Estimates, from a fitted model

ML-estimated Debye temperature Θ_D [K]:
Ba₀.₈₅Sr₀.₁₅Pb₃ is 130
NaSi₆Lu₃ (#62) is 350
Cr₀.₅Ru₀.₅ is 430
Mg3Si3Ga2O12 is 700
Ca₂Ni₂O₂SeS (#156) is 310
Sr₀.₉Ca₀.₁PPd₃ is 230
Y₂Co₁₂Sb₇ is 340
KSrCrAs₂ is 220
Sm₂Al₄NiSn₂ is 300
Ca₀.₈₅Sr₀.₁₅ is 210
Mo₅Si₂.₁₆P₀.₈₄ is 450
Ho₂WO₆ (#19) is 410
OsSi₀.₉Ge₀.₁ is 350
CsZnAsS₃ is 180
Hf0.9Zr0.1IrSi is 330
Bi₁.₆Sm₀.₄Rh₃.₅S₂ is 230
CeO is 390
CeLaSn₃ is 200
Li0.1Mn0.94Sr0.06O2 is 530
IrC₄O₄ is 220
SeCr₂Sb₂ is 270
Nb₂NiCl is 270
WSb₂ (#31) is 290
KBi is 130